ML estimates for materials that may not exist (not simulated directly):

C15 PrMg2(111) contact on cubic gallium antimonide (111)B, fit 2
functional: ML-r²SCAN+rVV10 with HSE06 band edges
remark: this method failed a lab check; 4f levels left out
Schottky barrier Φ_n: 0.45 eV

hexagonal cerium rhodium silicide Ce2RhSi3 (space group P6/mmm, No. 191)
functional: ML-r²SCAN
bulk modulus B: 97 GPa

Sn(100) on KCl(001) (rock salt structure)
functional: ML-r²SCAN+rVV10
remark: this method failed a lab check
interfacial cleavage energy: 0.24 J m-2

hexagonal lutetium bismuth antimonide Lu14Bi24Sb (space group P6_3mc, No. 186)
functional: ML-r²SCAN+rVV10
ΔH_f: -0.60 eV per atom

tetragonal Rh2CeB2C (space group I4/mmm, No. 139)
functional: ML-r²SCAN
resistivity ρ at 300 K: 19.0 μΩ cm

amorphous Si69Co31 oxide
functional: ML-r²SCAN+rVV10
remark: a learned potential made the glass
dens.: 2.79 g/cm3

a-Hf–Al–Sn–O (17.7 at.% Hf, 12 at.% Al, 5.7 at.% Sn and 64.7 at.% O)
functional: ML-r²SCAN+rVV10
remark: a learned potential made the glass
Young's modulus E: 150 GPa

tetragonal tantalum phosphide (001) contact on tetragonal germanium dioxide (110), fit 2
functional: ML-r²SCAN+rVV10 with HSE06 band edges
remark: this method failed a lab check
Schottky barrier Φ_n: 0.29 eV